Ta6VNd (space group I4/mmm) by ML-r2SCAN → DOS at EF 1.02 per eV per atom
MgSe (space group Fm-3m) by ML-HSE06 → normal-incidence reflectivity from ε∞ 0.171